Machine-learning estimates (not calculations):

When a (001)-oriented surface of MgMn2Pt2 (I4/mmm, no. 139) is calculated with ML-PBEsol, the surface energy σ is 1.53 J m-2. When the (001) surface of TiV11B8C4 (Cmmm) is calculated with ML-r²SCAN, the surface energy σ is 3.16 J m-2. When a (10-14)-oriented surface of Sr2ZnAl6Si4 (R-3m, no. 166) is calculated with ML-r²SCAN, the surface energy σ is 0.78 J m-2. When the (111) surface of Nb3Fe2Co3Pt2 (Cmm2) is calculated with ML-r²SCAN, the surface energy σ is 2.47 J m-2.